Estimates for ideal, clean interfaces

GaSb(111)A [F$\bar{4}$3m]/TlInTe$_{2}$(100) [I4/mcm] was studied in ML-estimated r2SCAN+rVV10, where its work of separation equals 0.45 J/m².

Within ML-estimated r2SCAN+rVV10, LaZn(100) [Pm$\bar{3}$m]/Sc$_{2}$C(0001) [P$\bar{3}$m1] is found to have a work of separation of 2.36 J/m².

Within ML-estimated r2SCAN+rVV10, P-62m Pt2Ge(10-10) on Pm-3n V3Sn(100) is found to have a work of separation of 4.28 J/m².

Na(110) on ZrO2(001) (tetragonal zirconia structure) was studied in ML-estimated r2SCAN+rVV10 (remark: this method failed a lab check: a work of adhesion's change between two substrates), where its work of separation equals 0.75 J/m².

LaPd$_{3}$(111) [Pm$\bar{3}$m]/BiTi$_{8}$O$_{7}$(010) [Cmmm] was studied in ML-estimated r2SCAN+rVV10, where its work of separation equals 1.96 J/m².

Ni$_{2}$Ge(001) [Pnma]/HoTl(100) [Pm$\bar{3}$m] was studied in ML-estimated r2SCAN+rVV10, where its work of separation equals 3.89 J/m².

ZrNi$_{3}$(0001) [P6$_{3}$/mmc]/LaAlO$_{3}$(0001) [R$\bar{3}$c] was studied in ML-estimated r2SCAN+rVV10 (remark: this method failed a lab check: work of separation), where its work of separation equals 1.65 J/m².

P63/mmc C(0001) on I-42m Cu2CdSiTe4(001) was studied in ML-estimated r2SCAN+rVV10 (remark: this method failed a lab check: work of separation), where its work of separation equals 0.28 J/m².

Within ML-estimated r2SCAN+rVV10, P63/mmc Hf(10-10) on I4/mcm Zr2Ni(211) is found to have a work of separation of 3.91 J/m².

AlInAs$_{2}$(100) [P$\bar{4}$m2] [zincblende (110)]/MgO(100) [Fm$\bar{3}$m] was studied in ML-estimated r2SCAN+rVV10, where its work of separation equals 0.48 J/m².

Within ML-estimated r2SCAN+rVV10, SrRuO$_{3}$(010) [Pnma]/IrGe(001) [Pnma] is found to have a work of separation of 1.92 J/m².

Within ML-estimated r2SCAN+rVV10, Ir(100) [Fm$\bar{3}$m]/CaF$_{2}$(111) [Fm$\bar{3}$m] (remark: this method failed a lab check: work of separation) is found to have a work of separation of 0.51 J/m².

Fm-3m ScSb(100) on P-6m2 NbN(10-12) was studied in ML-estimated r2SCAN+rVV10, where its work of separation equals 3.09 J/m².

PdHg(101) [P4/mmm]/Ba$_{2}$PbO$_{4}$(112) [I4/mmm] was studied in ML-estimated r2SCAN+rVV10 (remark: this method failed a lab check: work of separation), where its work of separation equals 0.85 J/m².

TiB$_{2}$(10$\bar{1}$1) [P6/mmm]/BaBr$_{2}$(001) [Pnma] was studied in ML-estimated r2SCAN+rVV10 (remark: this method failed a lab check: work of separation), where its work of separation equals 0.7 J/m².

Ti$_{5}$Si$_{4}$(101) [P4$_{1}$2$_{1}$2]/KO(010) [Cmce] was studied in ML-estimated r2SCAN+rVV10 (remark: this method failed a lab check: work of separation), where its work of separation equals 0.73 J/m².

CaCd$_{2}$P$_{2}$(10$\bar{1}$1) [P$\bar{3}$m1]/Na$_{2}$O(111) [Fm$\bar{3}$m] was studied in ML-estimated r2SCAN+rVV10, where its work of separation equals 0.47 J/m².

NiB(010) [Cmcm]/ScAs(100) [Fm$\bar{3}$m] was studied in ML-estimated r2SCAN+rVV10, where its work of separation equals 1.55 J/m².

Within ML-estimated r2SCAN+rVV10, Cmcm Zr3AlN(001) on Pnma SrY2O4(100) (remark: this method failed a lab check: work of separation) is found to have a work of separation of 1.63 J/m².

Within ML-estimated r2SCAN+rVV10, NbC(001) (rock salt type) with a CuZn(110) overlayer (remark: this method has passed no lab check, and failed one on pairs that react) is found to have a work of separation of 1.94 J/m².

Within ML-estimated r2SCAN+rVV10, P63/mmc Tc(10-11) on R-3c Ni3C(01-12) is found to have a work of separation of 4.72 J/m².

PtIn$_{2}$(111) [Fm$\bar{3}$m]/Ta$_{2}$N(0001) [P$\bar{3}$1m] was studied in ML-estimated r2SCAN+rVV10, where its work of separation equals 2.99 J/m².

NbSe$_{2}$(0001) [P6$_{3}$/mmc]/B$_{6}$As(01$\bar{1}$2) [R$\bar{3}$m] was studied in ML-estimated r2SCAN+rVV10 (remark: this method failed a lab check: work of separation), where its work of separation equals 1.26 J/m².

Co(10$\bar{1}$1) [P6$_{3}$/mmc]/SiO$_{2}$(101) [I$\bar{4}$2d] was studied in ML-estimated r2SCAN+rVV10 (remark: this method failed a lab check: work of separation), where its work of separation equals 2.09 J/m².